A fitted model's guesses for possibly hypothetical materials (not simulated directly):

We ran ML-r²SCAN+rVV10 shifted to the HSE06 gap on B2 Cl6 H16 N10 P2 [Cmc21] and found that its ideal solar cell efficiency for a 0.5 μm thick absorber with direct absorption only is 0 %. We ran ML-r²SCAN shifted to the HSE06 gap on Cs1 H8 La1 N4 [Pmc21] and found that its ideal solar cell efficiency for a 0.5 μm thick absorber with direct absorption only is 0 %.